Neural-network predictions for materials that may not exist (not calculations).

ML-r2SCAN gives rhombohedral AgTmTe2 (space group No. 160) (temperature: 300) a lattice contribution to the thermal conductivity at 300 K (directional average, single isotope per element, r2SCAN + BTE) of 1.16 W/m·K.